Estimates, from a fitted model

Columns: ML-estimated band gap E_g [electronvolts]; ML-estimated Hill shear modulus [gigapascals]; ML-estimated thermal conductivity [W/m·K]
Rb2Al3CuSe6: 2.6 14 0.79
TaAsO5: 4.3 47 5.9
InP0.92Sb0.08: 1.2 32 16.4
Sb0.56V0.44O3: 2.5 35 5.4
Cs9Na4DySe8: 2.7 7.6 0.472
Gd2MgSe4 spinel: 2.5 20 2.07
EuO6: 2.0 15 1.86
Co9P7IO25: 3.8 42 3.22